Surrogate-model predictions for materials that may not exist (not calculations)

1. orthorhombic V6GaIr5 in Cmmm, No. 65: ML-r2SCAN total DOS at the Fermi energy calculated with SOC 0.70 per eV per atom